Estimated by a model fitted to DFT

Crystal  Symmetry  Case  Method  Remark  Result
hexagonal La2O3  -  single Be atom replacing La with the Si_La substitutional defect as its nearest neighbour  ML-predicted HSE06  -  binding energy (positive if they attract) (Be_La(-3) + Si_La(-1) → Be_La–Si_La(-4)) 0.51 eV
ZrO2  P21/c  N atom at an interstitial site with charge +1, monoclinic  surrogate r2SCAN  -  long-range migration barrier 2.2 eV
bixbyite Sc2O3  -  Be at a Sc site next to an extra, interstitial H atom  ML-estimated HSE06  -  binding energy (positive if they attract) (Be_Sc(-1) + H_i(-1) → Be_Sc–H_i(-2)) 0.07 eV
4H-SiC  -  defect pair of vanadium incorporated on the Si sublattice and Sb incorporated on the C sublattice  ML-estimated HSE06  -  binding energy (positive if they attract) (Sb_C(+1) + vanadium_Si(0) → Sb_C–vanadium_Si(+1)) 0.9 eV
β-Si3N4  -  S on N's site next to interstitial Fe  estimated HSE06  -  binding energy at E_F = mid-gap 0.11 eV
c-In2O3  -  complex of a Sr_In substitution and a V_In vacancy  estimated HSE06  -  binding energy associated with Sr_In(-1) + v_In(0) → Sr_In–v_In(-1) 0.91 eV
Al2O3  R-3c  diffusing P interstitials in the +3 charge state, corundum  ML-predicted r2SCAN  -  energy barrier for diffusion (excluding formation) 2.84 eV
o-HfO2  Pca21  K_i defect adjacent to Te on the O sublattice  surrogate HSE06  -  reaction energy gain for Te_O(+6) + K_i(+1) → Te_O–K_i(+7) -0.83 eV
α-GaN  -  C_N-Ca_Ga pair  ML-estimated HSE06  -  complex binding energy with E_F at mid-gap -0.4 eV
fluorite CaF2  -  complex of carbon in place of one calcium atom and substitutional potassium on the calcium sublattice  ML-estimated HSE06  -  binding energy for C_Ca(-2) + K_Ca(-1) → C_Ca–K_Ca(-3) -0.11 eV
2H-AlN  -  nearest-neighbour pair of Te on the N sublattice and one Sn atom in place of a host Al atom  ML-predicted HSE06  shallow levels aren't counted  transition level below conduction band (0/-1) 0.27 eV
alpha-quartz SiO2  -  V_O-Si_i pair  ML-predicted HSE06  -  binding energy of the +2 complex 1.44 eV
GeO2  -  interstitial Ca atoms in charge state +2, rutile  ML-r2SCAN  -  hopping barrier for long-range diffusion 0.43 eV
HfSiO4  I41/amd  C_O-P_Si complex  surrogate HSE06  -  binding energy (positive if they attract) (Fermi level at the conduction band's bottom) -1.76 eV
WSe2  P63/mmc  As migration by the interstitial mechanism, bulk 2H, charge +1  estimated HSE06  -  diffusion barrier 0.99 eV
cubic diamond (C)  -  As_C-In_C pair  surrogate HSE06  -  binding energy (attraction positive) for As_C(+1) + In_C(-1) → As_C–In_C(0) -0.53 eV
sinoite (Si2N2O)  -  F on N's site next to interstitial Li  ML-predicted HSE06  -  binding energy for F_N(0) + Li_i(-1) → F_N–Li_i(-1) 2.7 eV
GaP  F-43m  Li on Ga moving with a neighbouring V_Ga, q = -5, zinc-blende  ML-estimated r2SCAN  -  migration barrier 1.82 eV
wurtzite BeO  P63mc  nearest-neighbor pair of N in place of one O atom and a Ba_Be substitution  surrogate HSE06  -  energy gain upon Ba_Be(0) + N_O(0) → Ba_Be–N_O(0) 0.93 eV
β-Ga2O3  -  B on the Ga sublattice paired with one Si atom in place of a host O atom at nearest-neighbour distance  ML-estimated HSE06  shallow levels aren't counted  E(+5/+4) − E_VBM 0.73 eV
Si  Fd-3m  interstitial As atoms in charge state 0, diamond-cubic  ML-predicted HSE06  -  diffusion barrier 0.52 eV
zinc-blende AlAs  -  W_int in the +3 charge state  ML-predicted r2SCAN  -  hopping barrier for long-range diffusion 1.78 eV
SnO  P4/nmm  interstitial As atom in charge state -1, tetragonal  ML-estimated r2SCAN  -  energy barrier for diffusion (excluding formation) 0.93 eV
bulk hexagonal BN  -  Al on B's site next to Zn on B's site  ML-estimated HSE06  -  energy gain upon Al_B(0) + Zn_B(+1) → Al_B–Zn_B(+1) 0.54 eV